Predictions of a model fitted to DFT for real and hypothetical materials (not first-principles results):

Pnma Cr3C2(100) on P42/ncm AuI(001)
functional: ML-r2SCAN+rVV10 with HSE06 band edges
remark: this method failed a lab check
electron Schottky barrier: 1.55 eV

Pnma NiSi(001) on Fm-3m RbH(100)
functional: ML-r2SCAN+rVV10 with HSE06 band edges
remark: this method failed a lab check
electron Schottky barrier: 0.70 eV

film of Hf3Te2(001) on SnF4(001)
functional: ML-r2SCAN+rVV10 with HSE06 band edges
remark: this method failed a lab check
electron Schottky barrier: 0.04 eV

film of Rh(100) on Ba2ZrO4(001)
functional: ML-r2SCAN+rVV10 with HSE06 band edges
remark: this method failed a lab check
electron Schottky barrier: 1.62 eV

film of NbAs2(10-1) on trigonal SiO2(10-10)
functional: ML-r2SCAN+rVV10 with HSE06 band edges
remark: this method failed a lab check
electron Schottky barrier: 3.57 eV

film of Pt2Si(112) on Na3As(10-11)
functional: ML-r2SCAN+rVV10 with HSE06 band edges
remark: this method failed a lab check
electron Schottky barrier: -0.06 eV

Fm-3m Ca(100) on P-4m2 InGaAs2(100) [zincblende (110)]
functional: ML-r2SCAN+rVV10 with HSE06 band edges
remark: this method failed a lab check
electron Schottky barrier: -0.09 eV

film of ZrSi2(010) on IrP3(100)
functional: ML-r2SCAN+rVV10 with HSE06 band edges
remark: this method failed a lab check
electron Schottky barrier: 1.15 eV

film of W2B(211) on Cu2ZnSiTe4(001)
functional: ML-r2SCAN+rVV10 with HSE06 band edges
remark: this method failed a lab check
electron Schottky barrier: 0.59 eV

I41/amd MoB(001) on P63/mmc Na3As(0001)
functional: ML-r2SCAN+rVV10 with HSE06 band edges
remark: this method failed a lab check
electron Schottky barrier: -0.16 eV

film of NbSb2(001) on TiO2(100) [P4_2/mnm]
functional: ML-r2SCAN+rVV10 with HSE06 band edges
remark: this method failed a lab check
electron Schottky barrier: 0.44 eV

film of NiSi2(111) on As2SO6(001)
functional: ML-r2SCAN+rVV10 with HSE06 band edges
remark: this method failed a lab check
electron Schottky barrier: 2.15 eV